Surrogate-model predictions

Q: What does ML-r2SCAN+rVV10 give for I4/mcm Ta5Si3(101) on P-62m Pd2Ge(11-21)?
A: The work of interfacial separation is 3.7 J m-2.

Q: What does ML-r2SCAN+rVV10 give for Pm-3m Ni3Ge(100) on Pm-3m Cu3Au(100)?
A: The work of interfacial separation is 4.3 J m-2.

Q: What does ML-r2SCAN+rVV10 give for I4/mmm Ca4P2O(001) on R-3m YOF(0001)?
A: The work of interfacial separation is 0.5 J m-2.

Task: estimate the ML-r2SCAN+rVV10 result for Fd-3m Mg2GeO4(110)/P-4m2 AlInAs2(100) [zincblende (110)].
Answer: work of interfacial separation 2.3 J m-2

Q: What does ML-r2SCAN+rVV10 give for Ima2 Sr2In2O5(100)/Cmcm Sr3Sn2O7(100)?
A: The work of interfacial separation is 1.2 J m-2.

Q: What does ML-r2SCAN+rVV10 give for P6/mmm YSi2(10-10)/Pnma SrHfO3(010) (remark: this method failed a lab check: work of separation)?
A: The work of interfacial separation is 1.2 J m-2.

Q: What does ML-r2SCAN+rVV10 give for Pm-3m ScRh3(100) on F-43m HoAuSn(110) (remark: this method failed a lab check: work of separation)?
A: The work of interfacial separation is 3.7 J m-2.

Q: What does ML-r2SCAN+rVV10 give for Fm-3m Co2MnSn(110) on P-62m TaN(10-10)?
A: The work of interfacial separation is 3.5 J m-2.

Q: What does ML-r2SCAN+rVV10 give for Fm-3m Co2MnSi(111)/P2_1/m PbTi3O7(101) (remark: this method failed a lab check: work of separation)?
A: The work of interfacial separation is 1.7 J m-2.

Task: estimate the ML-r2SCAN+rVV10 result for Fm-3m ThN(111)/C2/c MgGeO3(110) (remark: this method failed a lab check: work of separation).
Answer: work of interfacial separation 2.4 J m-2

Task: estimate the ML-r2SCAN+rVV10 result for Mg(0001) on top of OsB2(110) (ruthenium diboride type) (remark: this method has passed no lab check, and failed one on pairs that react).
Answer: work of separation (WoS) 2.5 J m-2

Task: estimate the ML-r2SCAN+rVV10 result for Pm-3m LaMg(110) on R-3m KErTe2(10-14) (remark: this method failed a lab check: work of separation).
Answer: work of interfacial separation 1 J m-2